| Crystal | Symmetry | System | Functional | Remark | Result |
|---|---|---|---|---|---|
| Pb2SnO6 | C2/m, monoclinic | - | ML-r2SCAN meta-GGA | - | hole effective mass mh* 2.69 m_0 |
| SmGd2Fe3Ni8Pd4 | C2 | - | ML-r2SCAN meta-GGA | 4f levels left out | predicted band gap Eg 0.00 eV |
| indium(101)/calcium molybdate (001) interface | - | - | ML-r2SCAN+rVV10 with HSE06 band edges | - | n-type SBH 0.46 eV |
| Cs6Tl2Mo2WCl18 | Cmcm, orthorhombic | - | ML-r2SCAN+U+rVV10 | without LO-TO splitting | highest optical phonon frequency at Γ 335 cm-1 |
| Li7TaO6 | R3 | - | ML-r2SCAN meta-GGA | - | electron band mass 3.3 m_0 |
| Cs3HfF7 | Cm | temperature: 300 | ML-r2SCAN meta-GGA | - | isotopically pure average lattice thermal conductivity at room temperature (r2SCAN, BTE) 0.53 W m⁻¹ K⁻¹ |
| Ba2MgGeS4 | I-42m, tetragonal | interstitial Ba (Ba(i)) diffusion, ion charge: 1, path: the easiest | ML-HSE06 on a learned potential's paths | - | activation barrier for hopping 0.59 eV |
| Ti0.52Si0.28Zr0.2O1.41N0.4 glass | - | - | ML-r2SCAN with HSE06's shift | a learned potential made the glass; this method failed a lab check | predicted Tauc optical gap 3.51 eV |